Surrogate-model predictions

We ran estimated r2SCAN+rVV10 on the hexagonal yttrium disilicide (11-20)/cubic Mo3Ga(111) interface and found that its interfacial work of separation is 3.7 J/m2.
We ran estimated r2SCAN+rVV10 on the cubic HfIr3(111)/tetragonal NbPd3(001) interface and found that its interfacial work of separation is 5.5 J/m2.
We ran estimated r2SCAN+rVV10 on the CuAu(101)–nickel monosilicide (111) interface (remark: this method has passed no lab check, and failed one on pairs that react) and found that its interfacial work of separation is 2.7 J/m2.
We ran estimated r2SCAN+rVV10 on the tetragonal magnesium fluoride (110)/orthorhombic platinum dioxide (110) interface and found that its interfacial work of separation is 2 J/m2.
We ran estimated r2SCAN+rVV10 on the trigonal dititanium oxide (0001)/trigonal Mg4Nb2O9(0001) interface (remark: this method failed a lab check: work of separation) and found that its interfacial work of separation is 3.1 J/m2.
When the hexagonal Mo2GaC(10-12)/hexagonal pentatitanium trisilicide (10-11) interface is calculated with estimated r2SCAN+rVV10, the interfacial work of separation is 4.2 J/m2.
We ran estimated r2SCAN+rVV10 on the rhombohedral PtTe(0001)/hexagonal zinc sulfide (0001)A interface (remark: this method failed a lab check: work of separation) and found that its interfacial work of separation is 0.3 J/m2.
When I4/mmm In(101) on I-42d CuInSe2(101) is calculated with estimated r2SCAN+rVV10 (remark: this method failed a lab check: work of separation), the interfacial work of separation is 0.7 J/m2.
We ran estimated r2SCAN+rVV10 on R-3c Zr3O(10-11) on Pnma HfSi(001) and found that its interfacial work of separation is 3 J/m2.
When the cubic Pd3Sn(100)/cubic ErMg(110) interface is calculated with estimated r2SCAN+rVV10, the interfacial work of separation is 3.9 J/m2.
When the cubic TiIr3(100)/hexagonal zirconium(10-10) interface is calculated with estimated r2SCAN+rVV10, the interfacial work of separation is 5.8 J/m2.
We ran estimated r2SCAN+rVV10 on the trigonal tellurium(10-10)/orthorhombic GaO2H(100) interface and found that its interfacial work of separation is 0.3 J/m2.